Learned estimates of DFT results for known or invented materials.

Q: What does ML-r2SCAN+rVV10 with HSE06 band edges give for C49 ZrSi2(021) deposited on orthorhombic CaSO4(010) (remark: this method failed a lab check)?
A: The Schottky barrier Φn is 3.7 eV.

Q: What does ML-r2SCAN+rVV10 with HSE06 band edges give for face-centered cubic Au(100) deposited on rhombohedral ScAlCO(10-11) (remark: this method failed a lab check)?
A: The Schottky barrier Φn is 0.9 eV.

Task: estimate the ML-r2SCAN+rVV10 with HSE06 band edges result for cubic Ta3Al2C(110) deposited on hexagonal BN(0001) (remark: this method failed a lab check).
Answer: Schottky barrier Φn 2.3 eV

Task: estimate the ML-r2SCAN+rVV10 with HSE06 band edges result for Fm-3m Au(110) on P-4m2 Ga2AsP(100) [zincblende (110)], fit 2 (remark: this method failed a lab check).
Answer: Schottky barrier Φn 1.2 eV

Task: estimate the ML-r2SCAN+rVV10 with HSE06 band edges result for P21/m TaSe3(001) on Pmc21 ScAlN2(010) [wurtzite (10-10)] (remark: this method failed a lab check).
Answer: Schottky barrier Φn 3.0 eV

Q: What does ML-r2SCAN+rVV10 with HSE06 band edges give for orthorhombic CuTe(001) deposited on cubic InAs(100) (remark: this method failed a lab check)?
A: The Schottky barrier Φn is 0.2 eV.

Q: What does ML-r2SCAN+rVV10 with HSE06 band edges give for β-Co(111) deposited on GaSe(0001) [P63/mmc] (remark: this method failed a lab check)?
A: The Schottky barrier Φn is 0.5 eV.

Q: What does ML-r2SCAN+rVV10 with HSE06 band edges give for hexagonal YSi2(10-10) deposited on monoclinic Ga2Se3(010) (remark: this method failed a lab check)?
A: The Schottky barrier Φn is 0.9 eV.

Q: What does ML-r2SCAN+rVV10 with HSE06 band edges give for Fm-3m Pd(111) on I-42d AgGaS2(110) (remark: this method failed a lab check)?
A: The Schottky barrier Φn is 0.8 eV.

Task: estimate the ML-r2SCAN+rVV10 with HSE06 band edges result for C2/m NbAs2(001) on P4/mbm KAlF4(001) (remark: this method failed a lab check).
Answer: Schottky barrier Φn 3.4 eV

Q: What does ML-r2SCAN+rVV10 with HSE06 band edges give for P63/mmc Ti3AlC2(0001) on P4/nmm LaCuOSe(100) (remark: this method failed a lab check)?
A: The Schottky barrier Φn is 0.9 eV.

Task: estimate the ML-r2SCAN+rVV10 with HSE06 band edges result for monoclinic MoO2(10-1) deposited on trigonal ThCu2P2(10-11) (remark: this method failed a lab check).
Answer: Schottky barrier Φn 0.4 eV